These calculated values have been blurred a little, so none is exact

Calculations on a vacancy on the silicon site paired with an O_i interstitial in 4H-SiC with approximate HSE06 (remark: v_Si–O_i(-2) can rearrange into a lower defect; v_Si–O_i can rearrange into a lower defect) yield a ε(-1/-2) above the valence band maximum of 2.75 eV.